YAu₃ (P6₃/mmc, no. 194), (101̄0) surface by an ML model of the study of adsorption in HSE06+D4 (starting from r2SCAN's structures) → O* adsorption energy ΔE_ads (hybrid DFT, HSE06+D4) 0.33 eV
Nd₂SiSe (Cmcm, no. 63), (010) surface by ML-RPBE → DFT (RPBE) adsorption energy for H* 0.08 eV